# Neural-network predictions for known or invented materials

Within ML-r2SCAN with hybrid band edges, amorphous Sc0.9Al0.1O1.5 on monolayer MoSe2 (remark: a learned potential made the glass; this method failed a lab check) is found to have a conduction band discontinuity (barrier for electrons) of 2.38 eV.

hexagonal Ti7C6Te (P63/mmc) was studied in ML-r2SCAN, where its ΔH_f equals -0.88 eV per atom.

Within ML-r2SCAN+rVV10 with HSE06 band edges, a cubic LaH2(110)/rhombohedral NaInSe2(10-14) stack (remark: this method failed a lab check) is found to have a φ_Bn of -0.22 eV.

Within ML-r2SCAN, the rhombohedral V3Al2Ti8C4(0001) surface (R-3m) is found to have an electron work function of 4.55 eV.

A dilute Ag dopant in cubic Ir (Fm-3m) was studied in ML-r2SCAN, where its heat of solution with respect to the pure elemental solute equals 1.61 eV.

Within ML-r2SCAN, the monoclinic HfAs2O7(010) surface (P21/c) is found to have an ionisation energy of 8.39 eV.

Within ML-RPBE, the (10-1) surface of Ti9Be12ZnGa2 (Cm) is found to have a RPBE adsorption energy of OH of -2.01 eV.

Within ML-r2SCAN+rVV10 with HSE06 band edges, NiAl(110)/Bi2O3(−101) is found to have a φ_Bn of 1.29 eV.

Within ML-r2SCAN, triclinic ZrNb2GePb2O10 (P1) is found to have an estimated energy gap of 2.06 eV.

Within ML-r2SCAN+rVV10 with HSE06 band edges, Tl(0001) on LaScO3(001) (orthorhombic perovskite structure) is found to have a φ_Bn of 2.41 eV.

Within ML-r2SCAN+rVV10 with HSE06 band edges, rhombohedral BaSiF6(10-10) grown on hexagonal WSe2(0001), coincidence cell 2 is found to have a VBO (BaSiF6 − WSe2) of -5.39 eV.

Mg3Ru deposited on amorphous SiO2 was studied in ML-r2SCAN (remark: a learned potential made the glass), where its unrelaxed work of separation equals 1.18 J/m².

Within ML-HSE06, trigonal Sr3Ge3S7O2 (P-3m1) is found to have an ε_inf of 4.20.

Within ML-r2SCAN, La3Ga8Co10Sn3 (Cmmm) is found to have an ω_p of 2.16 eV.

Within ML-r2SCAN, cubic Np3HgK4O12 (Im-3m) is found to have a CBM effective mass of 1.82 m₀.

Within ML-HSE06, the (100) surface of BiSnO2(PO4) (P21/c) (from the bulk band edges) is found to have an ionisation energy of 7.20 eV.

triclinic Fe4As4O11Se (P-1) was studied in ML-r2SCAN, where its electronic contribution to the dielectric constant from r2SCAN equals 4.59.

Sc2Ru5GeB2 (P4/mbm) was studied in ML-r2SCAN, where its estimated energy gap equals 0.00 eV.

hexagonal Al3RhZr3Ge2 (P-62m) was studied in ML-r2SCAN, where its G equals 67 GPa.

Within ML-r2SCAN with hybrid band edges, the 4H-SiC–amorphous Ti0.8Ta0.2O2.1 interface (remark: a learned potential made the glass; this method failed a lab check) is found to have a conduction band discontinuity (barrier for electrons) of -0.26 eV.

Within ML-r2SCAN, NiSnO2F2 (Pmma) is found to have a G of 52 GPa.

the monoclinic HgScY(10-1) surface (P21/m) was studied in ML-r2SCAN, where its E_ads(F) from r2SCAN equals -3.23 eV.

SrPdSi3 (Cmcm) was studied in ML-r2SCAN, where its ρ(300 K) equals 24.7 micro-ohm cm.

Within ML-r2SCAN+rVV10 with HSE06 band edges, a fluorite-type NiSi2(111)/monoclinic MgGeO3(110) stack (remark: this method failed a lab check) is found to have a φ_Bn of 0.27 eV.

cubic Gd2O3(110) grown on tetragonal CuGaS2(101) was studied in ML-r2SCAN+rVV10 with HSE06 band edges (remark: 4f levels left out), where its VBO (Gd2O3 − CuGaS2) equals -2.02 eV.

Within ML-r2SCAN+rVV10, Cs2BaZnP2 (P-6m2) is found to have a CBM effective mass of 0.40 m₀.

Sr2GdO3 (Immm) was studied in ML-HSE06, where its estimated energy gap equals 0.00 eV.

Within ML-r2SCAN+U, the (010) surface of CuZnF4 (P21/c) (from the bulk band edges) is found to have an ionisation energy of 8.16 eV.

Ga and Al on each other's sites in Ga2Al (Cmmm) (charge: 0) was studied in ML-r2SCAN, where its close anti-site pair energy equals 0.05 eV.

Within ML-r2SCAN, cubic SnNiLaLi (F-43m) is found to have a CBM effective mass of 0.70 m₀.

the Nb(110)/1L Bi2Se3 junction was studied in ML-r2SCAN+rVV10 with HSE06 band edges (remark: this method failed a lab check), where its φ_Bn equals -0.42 eV.

Within an ML model of the study of adsorption in HSE06 (starting from r2SCAN's structures), the cubic ReMoWTa(311) surface (F-43m) is found to have a CH3 adsorption energy (HSE06) of -0.27 eV.